* Na2S(111) (Fm-3m) on top of Pr2O2Se(0001) (P-3m1): ML-r2SCAN+rVV10 (remark: this method failed a lab check) work of separation per unit area 0.5 J/m^2
* TiN(100) (Fm-3m) on top of TaIrTe4(001) (Pmn21): ML-r2SCAN+rVV10 (remark: this method failed a lab check) work of separation per unit area 0.7 J/m^2
* Ti3AlC2(0001) (P63/mmc) on top of WS2(0001) (P63/mmc), lattice match 2: ML-r2SCAN+rVV10 (remark: this method failed a lab check) work of separation per unit area 2.2 J/m^2
* Rh(111) (Fm-3m) on top of Sc(111) (Fm-3m): ML-r2SCAN+rVV10 (remark: this method failed a lab check) work of separation per unit area 5.3 J/m^2
* TiAlN2(001) (P4/mmm) [rock salt (100)] on top of Hf5Si3(0001) (P63/mcm): ML-r2SCAN+rVV10 (remark: this method failed a lab check) work of separation per unit area 2.8 J/m^2
* BaHBr(001) (P4/nmm) on top of InAs(110) (F-43m): ML-r2SCAN+rVV10 (remark: this method failed a lab check) work of separation per unit area 0.3 J/m^2
* P4/mmm MnPt(110) on P63/mmc InSe(0001): ML-r2SCAN+rVV10 (remark: this method failed a lab check) work of separation per unit area 0.9 J/m^2
* CdSnP2(101) (I-42d) on top of LiI(110) (Fm-3m), lattice match 2: ML-r2SCAN+rVV10 (remark: this method failed a lab check) work of separation per unit area 0.3 J/m^2
* Ni2Ge(100) (Pnma) on top of Ir(111) (Fm-3m): ML-r2SCAN+rVV10 (remark: this method failed a lab check) work of separation per unit area 3.9 J/m^2
* NaF(100) (Fm-3m) on top of W(110) (Im-3m), lattice match 3: ML-r2SCAN+rVV10 (remark: this method failed a lab check) work of separation per unit area 0.6 J/m^2
* Pt2Si(100) (I4/mmm) on top of Cu(100) (Fm-3m), lattice match 3: ML-r2SCAN+rVV10 (remark: this method failed a lab check) work of separation per unit area 3.2 J/m^2
* AlB2(10-11) (P6/mmm) on top of Ni(100) (Fm-3m): ML-r2SCAN+rVV10 (remark: this method failed a lab check) work of separation per unit area 4.3 J/m^2
* GaP(110) (F-43m) on top of Nd2O3(01-11) (P-3m1), lattice match 2: ML-r2SCAN+rVV10 (remark: this method failed a lab check) work of separation per unit area 1.0 J/m^2
* R-3m RbDyS2(10-14) on P42/mnm TiO2(101): ML-r2SCAN+rVV10 (remark: this method failed a lab check) work of separation per unit area 0.8 J/m^2
* Cmcm TiSi2(001) on P-3m1 Sm2O2S(01-11): ML-r2SCAN+rVV10 (remark: this method failed a lab check) work of separation per unit area 1.0 J/m^2
* NbP(001) (I41md) on top of Sc2O3(110) (Ia-3): ML-r2SCAN+rVV10 (remark: this method failed a lab check) work of separation per unit area 1.9 J/m^2